Surrogate-model predictions

Fm-3m Cu(111) on P42/nmc Nb4O5(100) | ML-predicted r2SCAN+rVV10 | work of separation 2.8 J/m²
Pm-3m NbIr3(110) on Fm-3m Co2MnSi(110) | ML-predicted r2SCAN+rVV10 | work of separation 5.17 J/m²
F-43m GaN(110) on P42/mnm CoF2(100) | ML-predicted r2SCAN+rVV10 | work of separation 2.67 J/m²
P63/mmc Os(0001) with an Im-3m Fe(110) overlayer | ML-predicted r2SCAN+rVV10 | work of separation 5.81 J/m²